compound, method, remark, work of interfacial separation [J/m^2]
monoclinic As2Te3(201) deposited on orthorhombic SrGd2O4(100), ML-r2SCAN+rVV10, this method failed a lab check, 0.43
cubic Lu2O3(110) deposited on orthorhombic Sb2S3(101), ML-r2SCAN+rVV10, this method failed a lab check, 0.79
tetragonal CdZnTe2(100) [zincblende (110)] deposited on hexagonal CdSe(10-10), ML-r2SCAN+rVV10, this method failed a lab check, 0.40
tetragonal KN3(100) deposited on cubic SrPd2(100), ML-r2SCAN+rVV10, this method failed a lab check, 0.82